## glassy Ge$_{0.15}$Sb$_{0.27}$Te$_{0.14}$S$_{0.44}$
ML-r2SCAN results
remark: a learned potential made the glass
static dielectric constant: 18.5

## Y$_4$ScAu$_2$ (P6/mmm)
ML-r2SCAN results
bulk modulus: 63 GPa

## glassy hafnium silicon zirconium oxynitride (Si/(Hf+Si+Zr) = 0.35, Zr/(Hf+Si+Zr) = 0.13, N/(N+O) = 0.5)
ML-r2SCAN+rVV10 results
remark: a learned potential made the glass
density: 7.15 g/cm³

## Ti$_2$GaN$_3$ (C2/c), Ga-on-N antisite defect
ML-r2SCAN with HSE06 band edges results
remark: further charges may be stable
transition level above valence band (+1/0): 0.78 eV